Surrogate-model predictions

Q: What does ML-predicted r²SCAN+rVV10 give for ScPt(110) (Pm-3m)/RbHoO2(0001) (R-3m) (remark: this method failed a lab check: work of separation)?
A: The work of separation (WoS) is 0.35 J/m2.

Q: What does ML-predicted r²SCAN+rVV10 give for ZnGeP2(100) (I-42d)/MgTe(11-20) (P6_3mc)?
A: The work of separation (WoS) is 0.79 J/m2.

Q: What does ML-predicted r²SCAN+rVV10 give for Rh2P(111) (Fm-3m)/GaSb(110) (F-43m) (remark: this method failed a lab check: work of separation)?
A: The work of separation (WoS) is 1.57 J/m2.

Task: estimate the ML-predicted r²SCAN+rVV10 result for Fm-3m ScS(100) on Fm-3m NaBr(100) (remark: this method failed a lab check: work of separation).
Answer: work of separation (WoS) 0.25 J/m2

Task: estimate the ML-predicted r²SCAN+rVV10 result for PtTe(0001) (R-3m)/PtP2(100) (Pa-3) (remark: this method failed a lab check: work of separation).
Answer: work of separation (WoS) 0.83 J/m2

Task: estimate the ML-predicted r²SCAN+rVV10 result for HfSe3(001) (P2_1/m)/Sr3V2O8(01-12) (R-3m).
Answer: work of separation (WoS) 0.31 J/m2

Task: estimate the ML-predicted r²SCAN+rVV10 result for I-42d MgSiAs2(101) on Pm-3m SrMnO3(100).
Answer: work of separation (WoS) 1.9 J/m2

Task: estimate the ML-predicted r²SCAN+rVV10 result for Y3Ge4(001) (Cmcm)/ScGe(111) (Cmcm).
Answer: work of separation (WoS) 1.64 J/m2